# Properties predicted by machine learning for known or invented materials

ML-HSE06 run on CaAs2O6 (P-31m, no. 162), N replacing O (remark: further charges may be stable) finished: charge-state transition level (0/−1) under the CBM = 2.6 eV
ML-r2SCAN with HSE06 band edges run on Si (Fd-3m), Al on Si's site (remark: further charges may be stable) finished: charge-state transition level (0/−1) under the CBM = 1.1 eV
ML-HSE06 run on N (P63/mmc), C on N's site (remark: further charges may be stable) finished: charge-state transition level (0/−1) under the CBM = 3.4 eV
ML-HSE06 run on ordered Sc0.5Al0.5N (Pmc21, no. 26), O replacing N (remark: further charges may be stable) finished: charge-state transition level (0/−1) under the CBM = 0.4 eV
ML-HSE06 run on AgCuZnSnS4 (I-4), Li on Zn's site (remark: further charges may be stable) finished: charge-state transition level (0/−1) under the CBM = 1.3 eV
ML-DD-RSH-CAM run on K2Zn5As2N6 (P21/c, no. 14), C replacing N (remark: further charges may be stable) finished: charge-state transition level (0/−1) under the CBM = 1.9 eV
ML-HSE06 run on AgAuGa2Te4 (Fm-3m), Te vacancy (remark: further charges may be stable) finished: charge-state transition level (0/−1) under the CBM = 0.1 eV
ML-r2SCAN+rVV10 with HSE06 band edges run on In4SnSe7 (Pc), In on Sn's site (remark: further charges may be stable) finished: charge-state transition level (0/−1) under the CBM = 1.0 eV
ML-DD-RSH-CAM run on MgHg2Te3 (Pm, no. 6), Hg antisite on the Mg site (remark: further charges may be stable) finished: charge-state transition level (0/−1) under the CBM = 0.0 eV
ML-HSE06 run on AgGe3O4N3 (C2/m, no. 12), missing N atom (remark: further charges may be stable) finished: charge-state transition level (0/−1) under the CBM = 1.1 eV
ML-r2SCAN with HSE06 band edges run on Ca2SiO5 (Pnnm, no. 58), Mn replacing Ca (remark: further charges may be stable) finished: charge-state transition level (0/−1) under the CBM = 1.0 eV
ML-DD-RSH-CAM run on SiS2 (Ibam), N on S's site (remark: further charges may be stable) finished: charge-state transition level (0/−1) under the CBM = 2.8 eV
ML-HSE06 run on ZnSnAsP (I212121, no. 24), missing P atom (remark: further charges may be stable) finished: charge-state transition level (0/−1) under the CBM = 0.5 eV
ML-HSE06 run on Sr2VN3 (Cmce), Mo on V's site (remark: further charges may be stable) finished: charge-state transition level (0/−1) under the CBM = 0.0 eV
ML-r2SCAN with HSE06 band edges run on Zn3TeS2 (Cc), Li on Zn's site (remark: further charges may be stable) finished: charge-state transition level (0/−1) under the CBM = 2.5 eV
ML-r2SCAN with HSE06 band edges run on Be2SiO4 (P4122), N on O's site (remark: further charges may be stable) finished: charge-state transition level (0/−1) under the CBM = 5.3 eV
ML-r2SCAN with HSE06 band edges run on NpGaSnO6 (P312, no. 149), Al replacing Sn (remark: further charges may be stable) finished: charge-state transition level (0/−1) under the CBM = 2.3 eV
ML-DD-RSH-CAM run on Sr2(Se2O5)(SeO3) (P-1, no. 2), F replacing O (remark: further charges may be stable) finished: charge-state transition level (0/−1) under the CBM = 2.6 eV
ML-r2SCAN with HSE06 band edges run on thoreaulite (SnTa2O6), Fe replacing Sn (remark: further charges may be stable) finished: charge-state transition level (0/−1) under the CBM = 0.6 eV
ML-HSE06 run on CsNa3TiO4 (P21212), N on O's site (remark: further charges may be stable) finished: charge-state transition level (0/−1) under the CBM = 2.4 eV
ML-r2SCAN+rVV10 with HSE06 band edges run on Cu2CdSiTe4 (I-42m, no. 121), Mn replacing Si (remark: further charges may be stable) finished: charge-state transition level (0/−1) under the CBM = 1.1 eV
ML-HSE06 run on Zn8PtTe7 (F-43m, no. 216), Ga replacing Te (remark: further charges may be stable) finished: charge-state transition level (0/−1) under the CBM = 0.9 eV
ML-HSE06 run on zinc metavanadate (ZnV2O6) (P42/mnm, no. 136), N replacing O (remark: further charges may be stable) finished: charge-state transition level (0/−1) under the CBM = 1.3 eV
ML-r2SCAN with HSE06 band edges run on Mg3WN4 (Pmn21, no. 31), missing W atom (remark: further charges may be stable) finished: charge-state transition level (0/−1) under the CBM = 1.4 eV